Estimates for ideal, clean interfaces

[surrogate r2SCAN+rVV10] InTe (100) deposited on SmRh (111): work of separation = 1.99 J/m²
[surrogate r2SCAN+rVV10] Zr (0001)/tetragonal zirconia-type HfO2 (101) (remark: this method failed a lab check: a work of adhesion's change between two substrates): work of separation = 2.13 J/m²
[surrogate r2SCAN+rVV10] Ti5Si3 (10-10) deposited on Bi4Ge3O12 (110) (remark: this method failed a lab check: work of separation): work of separation = 3.36 J/m²
[surrogate r2SCAN+rVV10] RhTe (10-10) deposited on CaZrO3 (001) (remark: this method failed a lab check: work of separation): work of separation = 0.56 J/m²
[surrogate r2SCAN+rVV10] K2Pt (110) deposited on AlP (110): work of separation = 1.08 J/m²
[surrogate r2SCAN+rVV10] MgF2 (101) deposited on NaMgF3 (001): work of separation = 0.73 J/m²
[surrogate r2SCAN+rVV10] Ti6O (0001) deposited on Hf3Te2 (001): work of separation = 2.16 J/m²
[surrogate r2SCAN+rVV10] P63mc GaN(11-20) on R-3m CaCN2(01-12): work of separation = 0.8 J/m²
[surrogate r2SCAN+rVV10] Sb (0001)/SrMoO4 (001) (remark: this method failed a lab check: a work of adhesion's change between two substrates): work of separation = 0.27 J/m²
[surrogate r2SCAN+rVV10] SrMg (100) deposited on Hf (0001): work of separation = 2.13 J/m²
[surrogate r2SCAN+rVV10] Ir2Si (001) deposited on Pt2Si (101): work of separation = 3.01 J/m²
[surrogate r2SCAN+rVV10] TiAl3 (112) deposited on K2S3 (010) (remark: this method failed a lab check: work of separation): work of separation = 2.19 J/m²